A fitted model's guesses for possibly hypothetical materials.

[ML-r2SCAN meta-GGA] BaBe₂Si₂O₇ (space group Pmn2₁): electronic polarisability = 12.6 Å³ per formula unit
[ML-r2SCAN+U] Ba₂MnZrO₆ (space group Fm3̄m): predicted least direct gap slope with log volume = -8.20 eV
[ML-r2SCAN meta-GGA] Nb₁₅Sn₅Pd₄Rh₆ (space group P2₁/m): widest phonon gap = 0 cm-1
[ML-HSE06+SOC] Hg0.6875Zn0.3125Te/Zn0.6875Cd0.125Mg0.1875Te on CdTe(001): predicted second layer's gap = 1.54 eV
[ML-r2SCAN meta-GGA] KBi(SCN)₄ (space group P2₁2₁2): widest phonon gap = 1192 cm-1
[ML-r2SCAN meta-GGA] Sr2Au6Ti (space group P-3m1): interband ε2 (0.5 eV) = 66
[ML-r2SCAN shifted to the HSE06 gap] SrHoF₅ (space group C2/c): onset of direct absorption at 1 per μm = 9.69 eV
[ML-r2SCAN meta-GGA] CaCu5-type SrPt₅: vibrational free energy (1000 K) = -488 meV/atom